Estimated by a model fitted to DFT

[ML-predicted r²SCAN+rVV10] perovskite SrBiO₃(101̄) deposited on rhombohedral copper gallium oxide (011̄2): work of separation W_sep = 1.5 J/m2
[ML-predicted r²SCAN+rVV10] Fm-3m TiN(100) on P-4m2 InGaP2(100) [zincblende (110)] (remark: this method failed a lab check: work of separation): work of separation W_sep = 0.9 J/m2
[ML-predicted r²SCAN+rVV10] orthorhombic zinc orthostannate (001) [spinel (100)] deposited on tetragonal strontium disulfide (001): work of separation W_sep = 1.1 J/m2
[ML-predicted r²SCAN+rVV10] Tl(0001) on Re-ended ReB2(0001) (rhenium diboride structure) (remark: this method has passed no lab check, and failed one on pairs that react): work of separation W_sep = 2.1 J/m2
[ML-predicted r²SCAN+rVV10] R-3c GaF3(01-12) on P63/mmc WSe2(0001): work of separation W_sep = 0.2 J/m2
[ML-predicted r²SCAN+rVV10] tetragonal dinickel boride (110) deposited on α-Ti₃AlC₂(0001): work of separation W_sep = 4.9 J/m2
[ML-predicted r²SCAN+rVV10] CuPd(110) on a gallium nitride (112̄0) substrate (remark: this method failed its lab check): work of separation W_sep = 2 J/m2
[ML-predicted r²SCAN+rVV10] orthorhombic AuSn₄(110) deposited on tetragonal HgCdTe₂(100) [zincblende (110)] (remark: this method failed a lab check: work of separation): work of separation W_sep = 0.5 J/m2
[ML-predicted r²SCAN+rVV10] Fddd TiSi2(111) on Pnma CuSbS2(001) (remark: this method failed a lab check: work of separation): work of separation W_sep = 0.9 J/m2
[ML-predicted r²SCAN+rVV10] Im-3m Ta(100) on R-3m Th3N4(0001) (remark: this method failed a lab check: work of separation): work of separation W_sep = 3.1 J/m2
[ML-predicted r²SCAN+rVV10] Pm-3m TiTc(110) on I-42d CuAlTe2(110) (remark: this method failed a lab check: work of separation): work of separation W_sep = 2.1 J/m2
[ML-predicted r²SCAN+rVV10] bcc niobium(100) deposited on α-Pt₂Si(101): work of separation W_sep = 4.1 J/m2
[ML-predicted r²SCAN+rVV10] potassium(110) on a C49-type titanium disilicide (111) substrate (remark: this method has passed no lab check, and failed one on pairs that react): work of separation W_sep = 1 J/m2
[ML-predicted r²SCAN+rVV10] hexagonal copper(II) sulfide (0001) deposited on hexagonal perovskite Ba₅Nb₄O₁₅(0001) (remark: this method failed a lab check: work of separation): work of separation W_sep = 0.6 J/m2
[ML-predicted r²SCAN+rVV10] P63/mmc AlTi4N3(0001) on Immm RbO(011) (remark: this method failed a lab check: work of separation): work of separation W_sep = 0.6 J/m2
[ML-predicted r²SCAN+rVV10] hexagonal tungsten carbide (112̄0) deposited on zinc-blende aluminum antimonide (111)B (remark: this method failed a lab check: work of separation): work of separation W_sep = 2 J/m2